Compound & Space group & Theory & Elastic constant C$_{11}$ [GPa] \\
\hline
CaLa2SnN & P4/mmm & ML-r2SCAN+rVV10 & 136 \\
Ba$_2$Hf$_7$O$_{18}$ & P$\bar{1}$ & ML-r2SCAN meta-GGA & 254 \\
SrZnAu$_2$Sn & Imm2 & ML-r2SCAN meta-GGA & 101 \\
RhIr$_4$ & R$\bar{3}$m & ML-r2SCAN meta-GGA & 630 \\